Estimates, from a fitted model

For each compound: ML-estimated volume per atom [Å³]; ML-estimated melting point T_m [K]; ML-estimated linear thermal expansion coefficient [10⁻⁶ K⁻¹]; ML-estimated formation enthalpy [eV per atom]; ML-estimated shear modulus [GPa]
Br6HfHg3Se2, 30, 720, 28.2, -0.89, 8.6
BaLaBO4 (Pnma), 14.6, 1900, 11.7, -3.36, 39.3
Er2Zn2SiS4.9O2.1, 18.2, 1500, 9.0, -2.06, 37.0
H6Se7F2, 17.4, 350, 29.1, -0.32, 7.2
TiAl10Pb3O20, 13.0, 1700, 6.0, -3.01, 50.1
Rb2Ag3PS6, 25, 930, 21.1, -0.64, 12.5
PrCo2Sn2Pd2F23, 14.3, 740, 16.8, -2.38, 16.6
Hg2C2S3Cl4, 24, 420, 35.3, -0.25, 5.7
B2BiClO4, 13.2, 1100, 14.0, -2.07, 33.9
CaC2Co2, 12.0, 1600, 11.0, -0.17, 73
Zn2H4I5Br3O6, 22, 500, 26.3, -0.71, 7.7
Sb2Zn2O7 (Fd-3m), 11.1, 1600, 8.6, -1.70, 91
CoBiSeBr2, 26, 800, 19.3, -0.52, 13.0
Ca3Ge2N2, 18.9, 1400, 15.1, -0.85, 41.4
CsNb0.9Ta0.1F6, 18.2, 610, 28.6, -3.31, 7.9
Sb6O5, 19.0, 1000, 15.4, -1.07, 25.6
Ca2In2Ir2O9, 12.3, 1700, 8.7, -1.89, 56
MnH4IrO2F6, 10.8, 640, 16.6, -1.74, 16.3
Eu2FeO4F (P21/c), 12.9, 1900, 10.5, -3.06, 55
N2Na8SrC3O4, 15.2, 990, 23.7, -1.18, 20.0
KEuH3, 18.0, 930, 26.4, -0.53, 16.3
Na7V4FeH2O12F4 (P-1), 12.3, 1100, 16.1, -2.37, 28.1
CaVNiP1.96Ta0.04O9, 11.6, 1500, 8.7, -2.59, 53
Sr2Ru5Ga9 (I4/mmm), 17.5, 1400, 12.4, -0.43, 53